formula  symmetry  case  theory  result
(112) Cu4MnS4 surface  I-42m, No. 121  -  an ML model of the study of adsorption in HSE06 (starting from r2SCAN's structures)  adsorption energy of O by HSE06 1.93 eV
(107) Tl4SiTe3 surface  I4/mmm, No. 139  -  ML-RPBE  adsorption energy of CO by RPBE -0.24 eV
(112) Fe2MnMg surface  P4_2/mmc, No. 131  -  ML-RPBE  adsorption energy of N by RPBE -1.18 eV
Ca2CdTe3  Cc  (010) surface  ML-RPBE  adsorption energy of H by RPBE 1.39 eV
(0001) Mg36Zr4ScN3 surface  P-3m1, No. 164  -  an ML model of the study of adsorption in HSE06 (starting from r2SCAN+rVV10's structures)  adsorption energy of S by HSE06 -1.79 eV
(001) Co5Al4Si surface  P4/mmm, No. 123  -  an ML model of the study of adsorption in HSE06 (starting from r2SCAN's structures)  adsorption energy of H by HSE06 -0.77 eV
Sr7ScSb14Ir3Pt7  I-4  (103) surface  ML-RPBE  adsorption energy of CO by RPBE -1.54 eV
(101) La8MgAl2 surface  Immm, No. 71  -  ML-r2SCAN  adsorption energy of O by r2SCAN -3.47 eV
(0001) HfNb3C2 surface  P-3m1, No. 164  -  ML-RPBE  adsorption energy of H by RPBE -1.17 eV
(001) La2Pd4Co3 surface  C2/m, No. 12  -  ML-RPBE  adsorption energy of OH by RPBE -1.28 eV
(111) Ni2ZnGe3 surface  Pn-3m, No. 224  -  an ML model of the study of adsorption in HSE06 (starting from r2SCAN's structures)  adsorption energy of O by HSE06 0.78 eV
(010) Ag2LaSe3 surface  Pnma, No. 62  -  an ML model of the study of adsorption in HSE06 (starting from r2SCAN+rVV10's structures)  adsorption energy of H by HSE06 -0.39 eV